Rough figures, taken from calculations and perturbed at random.

For GaAs on Ge(001) with C incorporated on Ge sites at the interface (impurity sheet density 1.55×10¹⁴ cm⁻²), the shift of the band offsets (GaAs less Ge) expected from approximate HSE06 hybrid DFT is about 0.07 eV.
Modelling the Al-for-Ga or Al-for-In substitution at the heterointerface of In₀.₂₅Ga₀.₇₅As on (001)-oriented GaAs (impurity sheet density 0.78×10¹⁴ cm⁻²) with approximate r2SCAN meta-GGA, one finds that the shift of the band offsets (In0.25Ga0.75As less GaAs) is 0.02 eV.
The table lists the approximate r2SCAN meta-GGA shift of the band offsets (Si0.5Ge0.5 less Si) for lead occupying Ge or Si lattice sites at the interface of Si₀.₅Ge₀.₅ on (001)-oriented silicon (impurity sheet density 1.69×10¹⁴ cm⁻²) (remark: the alloy is an ordered stand-in) as 0.0 eV.
The approximate r2SCAN meta-GGA number for the shift of the band offsets (Si0.5Ge0.5 less Si) of carbon occupying Ge or Si lattice sites at the interface of Si₀.₅Ge₀.₅ on (110)-oriented silicon (impurity sheet density 0.6×10¹⁴ cm⁻²) (remark: the alloy is an ordered stand-in) is 0.00 eV.
